Calculated results with some random noise added

Crystal  Space group  System  Method  Remark  Transition level above valence band (+2/+1) [eV]
HZO  Pc, No. 7  lanthanum-silicon pair (LaHf–SiHf), alloy with ordered site occupancy  approximate hybrid DFT (HSE06)  the host may rearrange around La_Hf–Si_Hf(+1); the host may rearrange around La_Hf–Si_Hf(+2)  0.46